# Estimates from a network trained on simulations for real and hypothetical materials

Q: What does ML-r2SCAN+rVV10 with HSE06 band edges give for I4/mmm Gd2BiO2(001) on P41212 SiO2(001) (remark: this method failed a lab check; 4f levels left out)?
A: The hole injection barrier is 5.04 eV.

Task: estimate the ML-r2SCAN+rVV10 with HSE06 band edges result for a tetragonal Mn2Au (001) contact on cubic Rb2PtCl6 (100) (remark: this method failed a lab check).
Answer: hole injection barrier 2.10 eV

Task: estimate the ML-r2SCAN+rVV10 with HSE06 band edges result for a hexagonal Ta5N6 (0001) contact on monoclinic Cu2SiS3 (010) (remark: this method failed a lab check).
Answer: hole injection barrier 1.25 eV

Task: estimate the ML-r2SCAN+rVV10 with HSE06 band edges result for Pnma TiB(001) on Pnma Sb2S3(100) (remark: this method failed a lab check).
Answer: hole injection barrier 1.11 eV